Estimates for ideal, clean interfaces

According to ML-r²SCAN+rVV10, the orthorhombic ZrGe2 (001)/tetragonal CaO2 (001) interface (remark: this method failed a lab check: work of separation) has a work of separation of 3.26 J/m².